Estimated by a model fitted to DFT

When Re occupying one Zr site adjacent to Ti at a site normally held by Zr in HfZrO4 (space group Pc) (an ordered alloy) is calculated with ML-HSE06 (remark: shallow levels aren't counted), the -4/-5 ionization level above the VBM is 5.56 eV.
When Hf at a La site beside a Ba atom occupying a La site in rhombohedral LaAlO3 (space group R-3c) is calculated with ML-estimated HSE06, the association energy for Ba_La(-1) + Hf_La(0) → Ba_La–Hf_La(-1) is 0.16 eV.
We ran ML-HSE06 on the Sc-on-In substitution next to the P-on-O substitution in bixbyite In2O3 (space group Ia-3) (remark: shallow levels aren't counted) and found that its transition level above valence band (+3/+1) is 1.82 eV.
When Cd_Hf–V_Hf pair with charge -6 in polar orthorhombic HfO2 is calculated with ML-predicted HSE06, the migration barrier is 2.41 eV.
We ran ML-predicted HSE06 on a complex of a single La atom replacing B and one Ni atom in an interstitial position at nearest-neighbour separation in cubic BN and found that its association energy for La_B(0) + Ni_i(-2) → La_B–Ni_i(-2) is 1.36 eV.
We ran surrogate HSE06 on Cl on the P sublattice paired with Ga on the In sublattice at nearest-neighbour distance in zinc-blende InP and found that its association energy for Cl_P(+1) + Ga_In(0) → Cl_P–Ga_In(+1) is 0.21 eV.
We ran ML-predicted HSE06 on diffusing Fe interstitials [+1] in hafnon, HfSiO4 and found that its migration enthalpy is 0.54 eV.
When Be on C's site next to Cl on C's site in 3C-SiC is calculated with ML-predicted HSE06 (remark: shallow levels aren't counted), the depth of the +1/0 level below the CBM is 0.14 eV.
We ran ML-predicted HSE06 on Ge on Al's site next to Sr on Al's site in α-Al2O3 (space group R-3c) and found that its energy released by the reaction Ge_Al(+1) + Sr_Al(0) → Ge_Al–Sr_Al(+1) is 0.41 eV.
We ran ML-HSE06 on Sb on Y's site next to interstitial C in cubic Y2O3 (space group Ia-3) and found that its binding energy of the complex formed via Sb_Y(+2) + C_i(+2) → Sb_Y–C_i(+4) is -0.31 eV.
We ran ML-estimated HSE06 on a nearest-neighbor pair of Mg replacing a Mo atom and In in place of one Mo atom in bulk 2H-MoS2 and found that its binding energy (positive if they attract) (Fermi level at mid-gap) is -0.01 eV.
When Sn on Zn's site next to interstitial F in crystalline InGaZnO4, with Ga and Zn ordered in rows is calculated with ML-predicted HSE06, the energy lowering upon pairing, Sn_Zn(+2) + F_i(0) → Sn_Zn–F_i(+2) is 0.23 eV.